{"formula": "Ti2Mo3Al", "sg": "C2/m, #12", "xc": "ML-r2SCAN", "ħω_p [eV]": 2.99}
{"formula": "MgBe3CoPbO7", "sg": "C2/c, #15", "xc": "ML-r²SCAN+U", "remark": "without LO-TO splitting", "highest Γ-point phonon frequency [cm-1]": 836}
{"formula": "P-6m2 TaN(10-10) on I-42d CuInSe2(101)", "xc": "ML-r²SCAN+rVV10", "remark": "this method failed a lab check", "work of separation [J m-2]": 0.54}
{"formula": "AgAlO2 (silver aluminate)", "sg": "R-3m, #166", "case": "Sr substituting for Ag", "xc": "ML-HSE06", "remark": "further charges may be stable", "(+/0) thermodynamic transition level above the valence band edge [eV]": 2.73}